Neural-network predictions for known or invented materials (not simulated directly):

## CoGa3GdO12Y3 (C2/c, no. 15)
ML-HSE06 results
birefringence Δn: 0.053

## Ga2MnP4Zn2 (P-42_1m, no. 113)
ML-HSE06 results
birefringence Δn: 0.043

## Mo2O8Zr (C2/m, no. 12)
ML-r2SCAN, of the electrons alone, at long wavelengths results
birefringence Δn: 0.194

## Ag5FNO7P (Cm, no. 8)
ML-HSE06 results
birefringence Δn: 0.076

## Al5P3Te3 (Pmm2, no. 25)
ML-r2SCANh, of the electrons alone, at long wavelengths results
birefringence Δn: 0.047

## Gd3O7Sb (Cmcm, no. 63)
ML-HSE06 results
birefringence Δn: 0.015

## O48PoTe15 (R-3, no. 148)
ML-HSE06 results
birefringence Δn: 0.030

## CaTi4(PO4)6 (P21212)
ML-r2SCAN results
birefringence Δn: 0.040